Machine-learning estimates, not calculations

With estimated HSE06, we obtain for Sc occupying one Hf site with B substituting for Hf as its nearest neighbour in polar orthorhombic HfO2 a binding energy (positive if they attract) (Fermi level at mid-gap) of 0.02 eV.

Calculations on the first-neighbour pair formed by the Zr-on-Ga substitution and a single Ca atom replacing Ga in zinc-blende GaAs in F-43m with ML-HSE06 yield a complex binding energy with E_F at the valence band's top of 0.3 eV.